Surrogate-model predictions

a film of Ta2C(10-10) on MgTa2O6(101) was studied in surrogate r2SCAN+rVV10 (remark: this method failed a lab check: work of separation), where its work of separation per unit area equals 2.29 J/m^2.
a film of Pd16S7(110) on Cr3Si(110) was studied in surrogate r2SCAN+rVV10, where its work of separation per unit area equals 4.55 J/m^2.